Rough figures, taken from calculations and perturbed at random

alpha-quartz SiO2, Al atom occupying a Si site next to a vacancy on the O site by approximate HSE06 => binding energy (positive if they attract) (between neutral defects) 2.81 eV
HfZrO4 [Pc], C-on-O substitution and Ta on the Hf sublattice on neighbouring sites, an ordered alloy by approximate HSE06 => +3/-1 level relative to the VBM 3 eV
wurtzite GaN, Si substituting for Ga in the first coordination shell of the H interstitial by approximate HSE06 => binding energy (positive if they attract) (Fermi level at the valence band's top) -0.3 eV
4H-SiC [P63mc], V_Si-O_i complex by approximate HSE06 (remark: v_Si–O_i(-2) can rearrange into a lower defect; v_Si–O_i can rearrange into a lower defect) => location of ε(-1/-2) above the valence band edge 2.54 eV
bulk 2H-MoS2, H atom at an interstitial site beside a H atom at an interstitial site by approximate HSE06 => reaction energy gain for H_i(0) + H_i(0) → H_i–H_i(0) 2.16 eV
β-Ga2O3, Fe in place of one Ga atom next to a H_i interstitial by approximate HSE06 => location of ε(+2/+1) above the valence band edge 0.77 eV
zircon (ZrSiO4), aluminum substituting for silicon by approximate HSE06 => energy of the +1/0 transition above the valence band top 0.53 eV
Sc2O3, Cl on O moving with a neighbouring V_O [+3], bixbyite by approximate r2SCAN => migration barrier (in all three dimensions) 2.55 eV
wurtzite AlN, Si_Al substitution beside gallium replacing an aluminum atom by approximate HSE06 => defect-pair binding energy for Ga_Al(0) + Si_Al(+1) → Ga_Al–Si_Al(+1) -0.01 eV
β-Si3N4, single Ge atom replacing Si directly beside O at a site normally held by N by approximate HSE06 => energy released by the reaction Ge_Si(0) + O_N(+1) → Ge_Si–O_N(+1) 0.42 eV
monoclinic HfO2, interstitial hydrogen beside a tungsten atom occupying a hafnium site by approximate HSE06 (remark: some electrons of W_Hf–H_i(-2) may be the host's own; some electrons of W_Hf–H_i(-3) may be the host's own) => -2/-3 ionization level above the VBM 5.23 eV
SnO [P4/nmm], La migration by the interstitial mechanism, tetragonal, charge +3 by approximate r2SCAN (remark: In r2SCAN a form with the displaced host atom further from the guest, or the host further rearranged, lies up to 0.3 eV below the lowest compact form) => migration barrier (within the (0 0 1) plane) 1.45 eV
h-BN [P63/mmc], vacancy on the boron site by approximate HSE06 (remark: v_B(-3) may not be converged; v_B can rearrange into a lower defect) => ε(-2/-3) referenced to the valence band edge 4.93 eV
zinc-blende ZnS, vacant S site beside an Al_Zn substitution by approximate HSE06 => binding energy (positive if they attract) (between neutral defects) 0.98 eV
wurtzite ZnO [P63mc], Al in place of one Zn atom paired with Cu replacing a Zn atom by approximate HSE06 => +1/0 level relative to the VBM 1.99 eV
bixbyite In2O3, Hf on In's site next to interstitial O by approximate HSE06 => equilibrium binding energy at the host's own trapped hole's level -0.79 eV
Al2O3, interstitial Sn atoms [0], θ-phase by approximate r2SCAN => migration barrier (along [0 1 0]) 0.51 eV
hexagonal La2O3, nearest-neighbour pair of substitutional F on the O site and an extra O atom between lattice sites by approximate HSE06 (remark: F_O–O_i(-1) has rearranged away from the named sites; the host may rearrange around F_O–O_i(-3)) => -1/-3 ionization level above the VBM 5.1 eV
hafnon, HfSiO4, Y at a site normally held by Hf paired with an extra H atom between lattice sites at nearest-neighbour distance by approximate HSE06 => fixed-charge binding energy (q = -2) -0.02 eV
cuprite (Cu2O), first-neighbour pair formed by an empty Cu lattice site and Na on the Cu sublattice by approximate HSE06 => complex binding energy for total charge -1 0.55 eV
germanium, interstitial Zn atoms [+2] by approximate r2SCAN => hopping barrier for long-range diffusion (in all three dimensions) 0.26 eV
WSe2, Fe(i) with charge +1, bulk 2H, unpaired electrons: 3 by approximate r2SCAN => kinetic barrier to long-range diffusion (within the (0 0 1) plane) 0.53 eV
rutile SnO2, nearest-neighbor pair of gallium substituting for tin and fluorine at an oxygen site by approximate HSE06 => neutral complex dissociation energy 3.48 eV
Si2N2O [Cmc21], C on N's site next to a vacancy of O by approximate HSE06 => energy lowering upon pairing, C_N(-1) + v_O(-1) → C_N–v_O(-2) -0.58 eV